Calculated results with some random noise added

{"compound": "HfO2", "space_group": "P21/c", "system": "W on Hf moving with a neighbouring V_Hf carrying total charge -2, monoclinic", "method": "approximate r2SCAN", "remark": "The r2SCAN search in the smaller supercell gave a path whose top lies 0.2 eV above this path's highest saddle in that same cell", "migration barrier (along [0 0 1]) [eV]": 3.56}
{"compound": "SiC", "system": "K(i) with charge +1, 3C, unpaired electrons: 2", "method": "approximate HSE06", "remark": "If the spin changes on the way, to 0 unpaired electrons, the barrier in r2SCAN could be as low as 1.42 eV; If the spin changes on the way, to 0 unpaired electrons, the barrier in HSE06 could be as low as 1.24 eV", "long-range migration barrier (in all three dimensions) [eV]": 1.44}
{"compound": "ZrO2", "system": "substitutional N on the O sublattice diffusing with a O vacancy [-1], monoclinic", "method": "approximate r2SCAN", "migration energy (along [0 1 0]) [eV]": 3.02}
{"compound": "Al2O3", "system": "O-site F with an adjacent O vacancy, q = +1, θ-phase", "method": "approximate r2SCAN", "remark": "At the highest saddle the closed shell isn't the lowest electronic state", "diffusion barrier (along [0 1 0]) [eV]": 3.27}